Q: What does ML-r2SCAN+rVV10 give for TcCs$_{2}$Br$_{5}$Cl (space group I4mm, No. 107)?
A: The electron mass (in the ab plane) is 2.9 m_e.

Task: estimate the ML-r2SCAN result for Zn$_{3}$Hf (space group P6$_{3}$/mmc, No. 194).
Answer: cohesive energy 2.9 eV/atom

Task: estimate the ML-r2SCAN result for Ag$_{3}$Ni$_{2}$Sr (space group P6/mmm, No. 191).
Answer: absorption of a small sphere in water (400 to 700 nm) 22 μm²/μm³

Q: What does ML-r2SCAN with HSE06 band edges give for a Si vacancy in Si$_{15}$As$_{11}$ (space group P2/m, No. 10) (growth conditions giving the lowest defect formation energy) (remark: further charges may be stable)?
A: The formation energy with Fermi level at valence band top (charge 0) is 2.2 eV.

Q: What does ML-r2SCAN+rVV10 give for Re(0001) on BeAl2O4(101) (olivine structure) (remark: this method failed a lab check)?
A: The contact angle is 122 degrees.

Q: What does ML-r2SCAN give for AcCu$_{3}$Rb$_{2}$F$_{12}$ (space group R$\bar{3}$m, No. 166)?
A: The cohesive energy with spin-orbit coupling is 4.2 eV/atom.

Q: What does ML-r2SCAN give for WRh2Au6 (space group P4/n)?
A: The states at Fermi level with spin-orbit coupling is 0.53 per eV per atom.

Q: What does ML-r2SCAN give for Zr4PtAg (space group P4/mmm)?
A: The estimated band gap with spin-orbit coupling is 0.0 eV.

Task: estimate the ML-r2SCAN result for MgBiNaF$_{6}$ (space group P$\bar{3}$1c, No. 163).
Answer: estimated least direct gap with spin-orbit coupling 4.9 eV

Q: What does ML-r2SCAN give for Ni2Ir3Pd4Au3 (space group P4/nmm)?
A: The volume is 15 Å³/atom.

Task: estimate the ML-r2SCAN result for Hf$_{5}$HoN$_{4}$ (space group C2/m, No. 12).
Answer: cohesive energy 7.1 eV/atom

Task: estimate the ML-r2SCAN result for Ga$_{3}$AlTiMg (space group Pmm2, No. 25).
Answer: states at Fermi level with spin-orbit coupling 0.34 per eV per atom